{"formula": "Zr–Al–Si–O glass (22.1 at.% Zr, 7.6 at.% Al, 4.8 at.% Si and 65.4 at.% O)", "xc": "ML-r²SCAN", "remark": "a learned potential made the glass", "ε_s": 16.9}
{"formula": "a-SiO₂/BiO_x/a-HfO₂", "xc": "ML-r²SCAN", "remark": "a learned potential made the glass; this method failed a lab check; the HfO2 is largely crystalline", "shift in threshold voltage [V]": -0.719}
{"formula": "Cs₄MoO₄", "sg": "C2/m, #12", "xc": "ML-HSE", "high-frequency dielectric constant": 3.45}
{"formula": "Pt host with W solute at T = 600 K", "xc": "ML-r²SCAN", "intergranular segregation free energy [eV]": -0.03}
{"formula": "amorphous Si30Sb14As10Se46", "xc": "ML-r2SCAN with HSE06's shift", "remark": "a learned potential made the glass; this method failed a lab check", "predicted E_Tauc [eV]": 1.48}
{"formula": "Cs₂CrO₄ (caesium chromate)", "sg": "Fd3̄m, #227", "xc": "ML-r²SCAN", "K_0 [GPa]": 34.0}
{"formula": "CdGa₃₉N₄₀", "sg": "I4̄, #82", "xc": "ML-r²SCAN", "K_0 [GPa]": 194}
{"formula": "ordered Ga₀.₇₅In₀.₂₅As", "sg": "P4̄3m, #215", "case": "Sn_As, at the allowed chemical potentials that minimize its formation energy", "xc": "ML-r2SCAN with HSE06 band edges", "remark": "further charges may be stable", "defect formation enthalpy with the Fermi energy at midgap [eV]": 0.88}
{"formula": "AlInP₂(100) [P4̄m2] [zincblende (110)]/AgScSe₂(101̄0) [P3̄m1]", "xc": "ML-r2SCAN+rVV10 with HSE06 band edges", "ΔE_v (AlInP₂ relative to AgScSe₂) [eV]": -0.49}
{"formula": "AlBe₉NbOs₃V₂", "sg": "Pm, #6", "xc": "ML-r²SCAN", "predicted bandgap energy [eV]": 0.00}
{"formula": "Ag₃BaO₁₀V₃", "sg": "P31m, #157", "case": "O vacancy hopping, ion charge: -2, path: the easiest", "xc": "ML-HSE06 on a learned potential's paths", "migration barrier [eV]": 0.44}
{"formula": "Al₄As₁₀In₇P(010)", "sg": "Pmn2₁, #31", "case": "from the bulk band edges", "xc": "ML-HSE", "E_vac − E_VBM [eV]": 5.30}